Rough figures, taken from calculations and perturbed at random

Q: What does approximate HSE06 give for a complex of the V_O defect and a single Ge atom replacing Si at nearest-neighbour separation in α-quartz SiO2?
A: The binding energy in the neutral charge state is 0.8 eV.